Formula & Symmetry & System & Theory & Remark & Result \\
\hline
Sr$_{3}$CaO$_{4}$ & #65 & Na substitutional on Ca & ML-DD-RSH-CAM & further charges may be stable & transition level above valence band (0/-1) 1.7 eV \\
Ti3Pd5 & P4/mmm & (110) surface & ML-RPBE & - & adsorption energy of NH2 by RPBE -1.0 eV \\
GdTaO4 & P-1 & - & ML-HSE06 & - & electronic permittivity 4.2 \\
film of Pm-3m NiAl(110) on I-42d ZnSnAs$_{2}$(100) & - & - & ML-r2SCAN+rVV10 & this method failed a lab check & work of separation 1.5 J/m² \\